Estimated by a model fitted to DFT

{"compound": "3C-SiC", "system": "O_Si-Ti_C pair", "method": "ML-HSE06", "binding energy evaluated at mid-gap [eV]": 2.49}
{"compound": "monoclinic HfO2", "system": "I on interstitial sites with charge -1", "method": "ML-r2SCAN", "rate-limiting migration barrier [eV]": 1.75}